Estimates from a network trained on simulations for materials that may not exist.

When monoclinic Yb2O2(CO3) [C2/c] is calculated with ML-DFT-r2SCAN, the electronic permittivity by r2SCAN is 3.9.

When orthorhombic ZnCu4Si2 [Cmmm] is calculated with ML-DFT-r2SCAN, the shear modulus is 43 GPa.

When amorphous Ta83Ni9Hf8 oxide is calculated with ML-r2SCAN with HSE06's shift (remark: a learned potential made the glass; this method failed a lab check), the predicted Tauc gap is 4.6 eV.

We ran ML-DFT-HSE06 on orthorhombic HfCoAs [Pnma] and found that its predicted band gap is 0.0 eV.